Machine-learning estimates, not calculations

crystal & symmetry & case & functional & remark & result \\
\hline
monoclinic HfO2 & P21/c & N_i interstitial beside Na substituting for Hf & ML-HSE06 & - & binding energy when E_F lies at mid-gap 1.23 eV \\
zinc-blende ZnS & F-43m & 1NN complex of B at a site normally held by Zn with the Zn monovacancy & ML-predicted HSE06 & - & defect-pair binding energy for B_Zn(+1) + v_Zn(-2) → B_Zn–v_Zn(-1) 1.15 eV \\
wurtzite AlN & - & In_Al substitutional defect and a single Si atom replacing Al side by side & ML-estimated HSE06 & - & charge-conserving binding energy for In_Al(0) + Si_Al(-1) → In_Al–Si_Al(-1) 0.47 eV \\
bulk 2H-WSe2 & - & complex of Ge occupying one W site and Mg occupying one W site at nearest-neighbour separation & surrogate HSE06 & shallow levels aren't counted & transition level for 0/-1 relative to the VBM 0.4 eV \\
TiO2 & P42/mnm & Fe_i [+4], rutile & ML-predicted r2SCAN & - & long-range migration barrier 1.51 eV \\
m-ZrO2 & - & Cu at an interstitial site immediately neighbouring a single Hf atom replacing Zr & ML-estimated HSE06 & shallow levels aren't counted & location of ε(+3/+2) above the valence band edge 0.52 eV \\
zinc-blende GaAs & - & Ni_i defect immediately neighbouring Ta substituting for Ga & surrogate HSE06 & - & energy released by the reaction Ta_Ga(+1) + Ni_i(0) → Ta_Ga–Ni_i(+1) 0.21 eV \\
β-Ga2O3 & C2/m & Hf_Ga-Se_O pair & estimated HSE06 & - & binding energy evaluated at mid-gap -0.4 eV \\
bixbyite Y2O3 & - & As replacing an Y atom paired with an Y vacancy & ML-estimated HSE06 & - & binding energy (positive if they attract) (As_Y(-2) + v_Y(-3) → As_Y–v_Y(-5)) -1.22 eV \\
Hf0.5Zr0.5O2 in hafnia's polar orthorhombic form, with Hf and Zr in alternate (001) planes & - & single Ge atom replacing Zr next to Sr on the Zr sublattice & estimated HSE06 & - & neutral complex dissociation energy 1.06 eV \\
alpha-quartz SiO2 & P3221 & Ca substituting for Si and one B atom in place of a host Si atom on neighbouring sites & surrogate HSE06 & - & fixed-charge binding energy (q = -2) 0.53 eV \\
silicon & - & oxygen atom at an interstitial site beside interstitial nickel & ML-estimated HSE06 & - & binding energy at E_F = the valence band's top 0.36 eV \\
zinc-blende InP & F-43m & Sc on In's site next to Sn on In's site & ML-predicted HSE06 & - & binding energy for all-neutral constituents -0.01 eV \\
cubic BN & - & complex of a F atom occupying a N site and substitutional S on the N sublattice & ML-predicted HSE06 & - & complex binding energy, F_N(+2) + S_N(+1) → F_N–S_N(+3) -1.4 eV \\
β-SiC & - & Mg on the Si site beside B in place of one C atom & ML-HSE06 & shallow levels aren't counted & thermodynamic charge transition level (+1/0) from the valence band 0.41 eV \\
CdTe & F-43m & P on interstitial sites with charge +3, zinc-blende & ML-estimated r2SCAN & - & rate-limiting migration barrier 0.96 eV \\
rock-salt MgO & - & C_i defect and substitutional Sn on the Mg site on neighbouring sites & ML-predicted HSE06 & shallow levels aren't counted & transition level above valence band (+2/+1) 3.48 eV \\
wurtzite ZnO & - & 1NN complex of one C atom in place of a host O atom with the H interstitial & ML-estimated HSE06 & - & binding energy of the +3 complex -0.4 eV \\
α-Al2O3 & R-3c & Be substituting for Al directly beside Nb substituting for Al & ML-estimated HSE06 & shallow levels aren't counted & ε(+1/0) referenced to the valence band edge 4.29 eV \\
hexagonal La2O3 & P-3m1 & nearest-neighbour configuration of O at an interstitial site and interstitial Ni & estimated HSE06 & shallow levels aren't counted & location of ε(-1/-2) above the valence band edge 3.16 eV \\
rutile GeO2 & - & F substituting for O directly beside the Y_Ge substitutional defect & surrogate HSE06 & shallow levels aren't counted & +1/0 level below the conduction band minimum 3.41 eV \\
In2O3 & - & mobile interstitial C in the +4 charge state, bixbyite & surrogate r2SCAN & - & kinetic barrier to long-range diffusion 1.71 eV \\
SnO2 & P42/mnm & migration of interstitial S, rutile, charge -2 & ML-predicted r2SCAN & - & activation energy for migration 0.6 eV \\
rhombohedral LaAlO3 & - & P substituting for La and an empty O lattice site side by side & ML-HSE06 & - & binding energy (attraction positive) for P_La(-1) + v_O(0) → P_La–v_O(-1) 1.07 eV \\